Estimated by a model fitted to DFT

- TaO2(110)/TiW(110) [bcc (110)] interface: estimated r2SCAN+rVV10 work of separation 2.9 J/m²
- InGaSb2(112) [zincblende (110)]/CdZnTe2(112) [zincblende (110)] interface: estimated r2SCAN+rVV10 work of separation 1 J/m²
- TaS2(0001)/trigonal La2O3(01-11) interface: estimated r2SCAN+rVV10 (remark: this method failed a lab check: work of separation) work of separation 0.8 J/m²
- CuSe2(010)/SiO2(110) [I-42d] interface: estimated r2SCAN+rVV10 (remark: this method failed a lab check: work of separation) work of separation 0.6 J/m²
- HfC(100)/K2PtS2(001) interface: estimated r2SCAN+rVV10 (remark: this method failed a lab check: work of separation) work of separation 0.4 J/m²
- Nb3Pt(100)/Mo3Ge(100) interface: estimated r2SCAN+rVV10 work of separation 5.3 J/m²
- Pm-3m BaZrO3(110) on Fd-3m Lu2Ti2O7(110): estimated r2SCAN+rVV10 work of separation 1.5 J/m²
- NiGe(101)/TiS3(001) interface: estimated r2SCAN+rVV10 (remark: this method failed a lab check: work of separation) work of separation 1.1 J/m²